Surrogate-model predictions

crystal & theory & remark & work of separation [J/m²] \\
\hline
Na3OCl(100)/silicon(100) junction & surrogate r²SCAN+rVV10 & - & 1.75 \\
lithium phosphide (0001)/antimony triiodide (0001) junction & surrogate r²SCAN+rVV10 & - & 0.46 \\
niobium diselenide (0001)/SrMg2Sb2(0001) junction & surrogate r²SCAN+rVV10 & this method failed a lab check: work of separation & 0.67 \\
zinc(0001) coating on rhodium silicide (001) & surrogate r²SCAN+rVV10 & this method has passed no lab check, and failed one on pairs that react & 1.82 \\
CuAu(001)/Cu2CdGeTe4(001) junction & surrogate r²SCAN+rVV10 & this method failed a lab check: work of separation & 1.78 \\
iron platinum (101)/indium nitride (0001)A junction & surrogate r²SCAN+rVV10 & this method failed a lab check: work of separation & 2.62 \\
I222 Ag2BaSnS4(001) on Pbca HfO2(001) & surrogate r²SCAN+rVV10 & - & 0.81 \\
Fm-3m Ni(110) on I41/amd ScPO4(100) & surrogate r²SCAN+rVV10 & this method failed a lab check: work of separation & 0.95 \\
dysprosium(0001)/NbPd3(101) junction & surrogate r²SCAN+rVV10 & - & 3.86 \\
ditantalum nitride (0001)/titanium(III) oxide (0001) junction & surrogate r²SCAN+rVV10 & - & 3.37 \\
vanadium dihydride (111)/indium monotelluride (110) junction & surrogate r²SCAN+rVV10 & - & 0.86 \\
Fm-3m TaC(100) on P4/mmm TiAlN2(110) [rock salt (100)] & surrogate r²SCAN+rVV10 & - & 1.27 \\
Pm-3m ScAl3(110) on Pbam Ru5Si3(110) & surrogate r²SCAN+rVV10 & - & 4.3 \\
Co2FeSi(111)/TmTl(111) junction & surrogate r²SCAN+rVV10 & - & 3.25 \\
LiGa(111)/Pt3Si(11-1) junction & surrogate r²SCAN+rVV10 & - & 2.4 \\
P63/mmc NiAs(10-10) on P63/mmc Ti3Al(0001) & surrogate r²SCAN+rVV10 & - & 3.25 \\